formula & symmetry & theory & hole mass [m_e] \\
\hline
triclinic As₂OSe₂ & P1̄ & ML-r2SCAN+rVV10 & 1.1 \\